Neural-network predictions for known or invented materials (not simulated directly).

Within ML-r²SCAN, a neutral Sr-site vacancy in Sr3Co2 (I4/mmm) (Sr-rich regime) is found to have a formation energy of 1.18 eV.
A (011)-oriented surface of aluminum titanate (Al2TiO5) (Cmcm) was studied in ML-r²SCAN, where its DFT-r2SCAN adsorption energy of atomic hydrogen equals -0.06 eV.
Within ML-HSE06, on the structure from r²SCAN+U, CaCuGe2O6 (C2/c) is found to have an electronic contribution to the dielectric constant of 3.38.
Within ML-r²SCAN+rVV10 with HSE06 band edges, R-3c IrF3(10-11) on C2/m MgV2O6(001) is found to have a band offset VBM(IrF3) − VBM(MgV2O6) of 1.58 eV.
Within ML-r²SCAN+rVV10 with HSE06 band edges, substitutional C on the N site in PtN2S2 (C2/m) (remark: further charges may be stable) is found to have a (0/+) thermodynamic transition level above the valence band edge of 1.42 eV.
Within ML-r²SCAN+rVV10 with HSE06 band edges, In4Sn3O12 (001) covered by Gd3Ga5O12 (110) (remark: 4f levels left out) is found to have a band offset VBM(Gd3Ga5O12) − VBM(In4Sn3O12) of 0.25 eV.
Al0.1875In0.8125P/Al0.75Ga0.25As0.4375Sb0.5625, (001) orientation, at the in-plane lattice constant of InP was studied in ML-HSE06 + spin-orbit coupling (remark: this method failed a lab check), where its band offset VBM(In0.8125Al0.1875P) − VBM(Al0.75Ga0.25As0.4375Sb0.5625) equals -0.65 eV.
Within ML-r²SCAN+D4, Th3Te4S2 (C2/m) is found to have a B0 of 32.3 GPa.
SrMgPCl (R-3m) was studied in ML-r²SCAN+rVV10, where its enthalpy of formation equals -1.80 eV atom⁻¹.
SrPt2Bi4 (C2/m) was studied in ML-r²SCAN+rVV10, where its B0 equals 58 GPa.
Na3UGe2Se6 (C2/m) was studied in ML-r²SCAN+rVV10, with HSE06's ε∞, where its static dielectric constant equals 32.7.
amorphous Ge47Ga17S36 was studied in ML-HSE (remark: a learned potential made the glass), where its estimated Eg (without band tails) equals 1.84 eV.
Within ML-r²SCAN, a-B0.48Si0.29Ge0.23Ox (remark: a learned potential made the glass) is found to have a dielectric constant κ (static) of 4.04.
In0.375Al0.4375Ga0.1875As/GaAs on GaSb(001) was studied in ML-HSE06 + spin-orbit coupling (remark: this method failed a lab check), where its band offset CBM(GaAs) − CBM(In0.375Al0.4375Ga0.1875As) equals -0.31 eV.
Within ML-HSE, HgGa2SnAs4 (I-4) is found to have an enthalpy of formation of -0.22 eV atom⁻¹.
Au2Pt (Pnnm) was studied in ML-r²SCAN, where its enthalpy of formation equals 0.03 eV atom⁻¹.